1. NiS (2L): ML-r2SCAN+rVV10 (remark: this method failed a lab check) W_sep 0.454 J/m²
2. LiZn2InS4 (space group I-42m): ML-r2SCAN+rVV10 (remark: without LO-TO splitting) highest optical phonon frequency at Γ 390 cm^-1
3. Ca₂Y (space group Fd3̄m): ML-DFT-PBEsol bulk resistivity at room temperature 43.5 μΩ cm
4. ScSi₂ (space group P6₂22): ML-DFT (r2SCAN) (remark: without LO-TO splitting) highest optical phonon frequency at Γ 390 cm^-1
5. CuN₂O₆ (space group P2₁/c), (100) slab, from the bulk band edges: ML-r2SCAN+rVV10 ionization energy 7.65 eV
6. TaSe₃(102̄) on a NaInO₂(112̄0) [R3̄m] substrate, lattice match 2: ML-r2SCAN+rVV10 (remark: this method failed a lab check) ideal work of separation 0.39 J/m²
7. CaKSb (space group P4/nmm): ML-r2SCAN and r2SCAN+rVV10 high-frequency relative permittivity 5.47
8. SrBa₄O₅ (space group I4/m), Sr-site Li (Li_Sr), at the chemical potential limit most favorable to the defect: ML-r2SCAN with HSE06 band edges (remark: further charges may be stable) energy of defect formation with the Fermi level at the gap centre 0.43 eV
9. CuN₁₀ (space group P1̄), (011) slab, from the bulk band edges: ML-hybrid DFT (HSE06) ionization energy 7.85 eV
10. Al₀.₅Ga₀.₅As₀.₈₁₂₅P₀.₁₈₇₅–In₀.₄₃₇₅Al₀.₅₆₂₅As₀.₅₆₂₅P₀.₄₃₇₅ heterointerface, pseudomorphic on AlP₀.₄₃₇₅Sb₀.₅₆₂₅(001): ML-HSE06 with spin–orbit coupling (remark: this method failed a lab check) valence band offset (first layer relative to the second layer) 0.27 eV
11. W₃Zn₂O₈ (space group P6₃mc): ML-r2SCAN+U (remark: without LO-TO splitting) highest optical phonon frequency at Γ 848 cm^-1
12. TaNaCl₆ (space group P2₁/c): ML-hybrid DFT (HSE06) predicted band gap Eg 4.03 eV
13. monolayer ZrSe₂ supported on Ti(101̄1): ML-r2SCAN+rVV10 work of separation without relaxation 2.79 J/m²
14. amorphous Si97Ta3 oxynitride with 25% N: an ML model of a learned potential mass density (ρ) 2.68 g/cm^3
15. Mn₂VNb (space group Fm3̄m): ML-DFT (r2SCAN) bulk resistivity at room temperature 12.6 μΩ cm
16. Hf3Rh5 on SiGe(001): ML-DFT (r2SCAN) energy per unit interface area 0.44 J/m²